Si₃O₄Te₂ [I4/mmm], neutral O monovacancy (VO), O-rich limit by ML-r2SCAN → defect formation energy 5.32 eV
C [P63/mmc], dilute Rh solute by ML-r2SCAN+rVV10 → heat of solution from its element 5.53 eV
SrGaF₅ [P2₁2₁2₁], at a temperature of 300 K by ML-r2SCAN → isotopically pure lattice thermal conductivity 1.37 W/(m K)
film of tetragonal TaMoN(001) on α-CdP₂(110), coincidence cell 2 by ML-r2SCAN+rVV10 (remark: this method failed a lab check) → work of separation 0.98 J/m²
film of orthorhombic yttrium fluoride (010) on rhombohedral IGZO(11-20) by ML-r2SCAN+rVV10 (remark: this method failed a lab check) → work of separation 0.69 J/m²
Fm-3m LiBr(110) on Fm-3m PbS(110) by ML-r2SCAN+rVV10 with HSE06 band edges → valence offset (film less substrate) -2.28 eV
Ba₂Pt₄SnAs₃ [P-4m2], (114) facet by ML-r2SCAN → adsorption energy of H by r2SCAN -0.25 eV
NaVN₂ [R32] by ML-r2SCANh → electronic permittivity 7.02
CsRbSc2O4 [C2/c] by ML-r2SCAN+rVV10 → predicted band gap 3.95 eV
cadmium(10-10)/1L-PtTe₂ junction by ML-r2SCAN+rVV10 → unrelaxed work of separation 0.52 J/m²
MgGaAlS₄ [Pnma] by ML-r2SCAN → hole mass 1.39 m_e
MgTb₂Se₄ [Pnma] by ML-r2SCAN → bulk modulus 53 GPa